Surrogate-model predictions

With ML-HSE06, we obtain for a Li_i interstitial beside a Be_i interstitial in ferroelectric orthorhombic HfO2 (remark: shallow levels aren't counted) a E(-1/-3) − E_VBM of 5.75 eV.
With surrogate HSE06, we obtain for a complex of Hf in place of one B atom and substitutional Ta on the B sublattice in BN [F-43m] (remark: shallow levels aren't counted) a transition level above valence band (+3/+2) of 2.37 eV.